Surrogate-model predictions

HfO<sub>2</sub> (Pca2<sub>1</sub>, #29), pair made of substitutional Si on the Hf site and substitutional Sc on the Hf site (Si<sub>Hf</sub>–Sc<sub>Hf</sub>) by ML-hybrid DFT (HSE06) (remark: shallow levels aren't counted) -> transition level below conduction band (+1/0) 5.35 eV
wurtzite AlN (P63mc), Ge on Al's site next to Sn on Al's site by ML-estimated hybrid DFT (HSE06) (remark: shallow levels aren't counted) -> transition level below conduction band (0/-2) 0.68 eV
alpha-quartz SiO2 (P3221), Zr on Si's site next to interstitial Be by ML-estimated hybrid DFT (HSE06) (remark: shallow levels aren't counted) -> transition level below conduction band (0/-1) 0.26 eV
HfSiO<sub>4</sub> (I4<sub>1</sub>/amd, #141), pair made of substitutional Sc on the Hf site and substitutional P on the O site (Sc<sub>Hf</sub>–P<sub>O</sub>) by estimated hybrid DFT (HSE06) (remark: shallow levels aren't counted) -> transition level below conduction band (+2/0) 4.75 eV
Cu<sub>2</sub>O (Pn-3m, #224), pair made of a Li interstitial defect and substitutional In on the Cu site (Li<sub>i</sub>–In<sub>Cu</sub>) by ML-predicted hybrid DFT (HSE06) (remark: shallow levels aren't counted) -> transition level below conduction band (+1/0) 0.27 eV
2H-MoS2 (P63/mmc), Al on Mo's site next to P on S's site by surrogate hybrid DFT (HSE06) (remark: shallow levels aren't counted) -> transition level below conduction band (0/-1) 1.23 eV
ZnTe (F-43m), Sn on Zn's site next to interstitial Li by ML-estimated hybrid DFT (HSE06) (remark: shallow levels aren't counted) -> transition level below conduction band (+3/+1) 1.7 eV
fluorite CaF<sub>2</sub>, pair made of substitutional Li on the Ca site and substitutional Ga on the F site (Li<sub>Ca</sub>–Ga<sub>F</sub>) by ML-predicted hybrid DFT (HSE06) (remark: shallow levels aren't counted) -> transition level below conduction band (+1/-1) 4.1 eV